Surrogate-model predictions

Crystal & Method & Remark & Work of separation [J/m²] \\
\hline
cubic LaMg2 (100) on a tetragonal TiAlN2 (001) [rock salt (100)] substrate & estimated r²SCAN+rVV10 & - & 1.4 \\
P42/mnm IrO2(101) on Fd-3m ZrMo2(100) & estimated r²SCAN+rVV10 & - & 5.2 \\
tetragonal Ba2ZnN2 (001) on a cubic AlP (110) substrate & estimated r²SCAN+rVV10 & - & 0.9 \\
Fd-3m LaRh2(110) on Cmcm ZrGe2(010) & estimated r²SCAN+rVV10 & - & 3.5 \\
P63mc MoN(10-10) on R-3m PtCoO2(0001) & estimated r²SCAN+rVV10 & - & 5.3 \\
cubic GeTe (100) on an orthorhombic LaYO3 (100) substrate & estimated r²SCAN+rVV10 & - & 0.8 \\
orthorhombic HfSi (110) on an antiperovskite K3AuO (100) substrate & estimated r²SCAN+rVV10 & this method failed a lab check: work of separation & 0.8 \\
trigonal Ni2In3 (10-10) on a rhombohedral Ti8C5 (0001) substrate & estimated r²SCAN+rVV10 & - & 3.8 \\
V-terminated V3Si (111) with a NiAl (110) overlayer & estimated r²SCAN+rVV10 & this method has passed no lab check, and failed one on pairs that react & 3.6 \\
L12 ThRh3 (110) on a tetragonal MoSi2 (110) substrate & estimated r²SCAN+rVV10 & - & 4.7 \\
CsCl-type ThTe (110) on a cubic SrS (100) substrate & estimated r²SCAN+rVV10 & this method failed a lab check: work of separation & 0.7 \\
tetragonal TiH2 (112) on a hexagonal GaN (11-20) substrate & estimated r²SCAN+rVV10 & this method failed a lab check: work of separation & 2 \\
cubic PrB6 (111) on a hexagonal WSe2 (0001) substrate & estimated r²SCAN+rVV10 & this method failed a lab check: work of separation & 0.4 \\
C49 ZrSi2 (021) on a L12 HfIr3 (110) substrate & estimated r²SCAN+rVV10 & - & 5.3 \\
Ta(110) on BaO(001) (rock salt structure) & estimated r²SCAN+rVV10 & this method failed a lab check: a work of adhesion's change between two substrates & 1.5 \\
orthorhombic FeAl3Si2 (001) on a fcc Ag (110) substrate & estimated r²SCAN+rVV10 & - & 2.5 \\
hexagonal La (0001) on an orthorhombic FeAl6 (111) substrate & estimated r²SCAN+rVV10 & - & 2.5 \\
P63/mmc Ru(10-11) on C2/c Pd5B2(201) & estimated r²SCAN+rVV10 & - & 4.1 \\
P4/mbm Nb3Si2(111) on P63/mmc Ti(10-10) & estimated r²SCAN+rVV10 & - & 4.7 \\
C15 HfMo2 (100) on a hexagonal AlB2 (0001) substrate & estimated r²SCAN+rVV10 & - & 5 \\
L10 NbIr (100) on a cubic Si (100) substrate & estimated r²SCAN+rVV10 & this method failed a lab check: work of separation & 4.3 \\
cubic LaSn3 (110) on an antifluorite Rh2P (110) substrate & estimated r²SCAN+rVV10 & - & 2.4 \\
hexagonal Zr5Al3C (10-10) on a cubic ScF3 (110) substrate & estimated r²SCAN+rVV10 & this method failed a lab check: work of separation & 0.9 \\
rhombohedral LiPb (01-12) on a C15 YNi2 (110) substrate & estimated r²SCAN+rVV10 & - & 2 \\
orthorhombic CuTe (001) on a trigonal MgBr2 (0001) substrate & estimated r²SCAN+rVV10 & this method failed a lab check: work of separation & 0.2 \\
Fm-3m Cu(110) on I41/a SrMoO4(112) & estimated r²SCAN+rVV10 & this method failed a lab check: work of separation & 0.9 \\
I41/amd LuVO4(100) on R-3m Ge4As2Te7(0001) & estimated r²SCAN+rVV10 & - & 0.3 \\
orthorhombic ZrGe2 (001) on a monoclinic NbSb2 (20-1) substrate & estimated r²SCAN+rVV10 & - & 1.8 \\
hexagonal Hf5Ge3 (10-10) on a tetragonal SnO2 (110) substrate & estimated r²SCAN+rVV10 & this method failed a lab check: work of separation & 3.3 \\
monoclinic ScAl3N4 (010) [wurtzite (11-20)] on a tetragonal SrCu2O2 (100) substrate & estimated r²SCAN+rVV10 & - & 2.2 \\
tetragonal FePd (001) on a cubic Pd3Sn (111) substrate & estimated r²SCAN+rVV10 & - & 3.4 \\
I4/mcm W2B(101) on P4/mmm TaRu(110) & estimated r²SCAN+rVV10 & - & 5.7 \\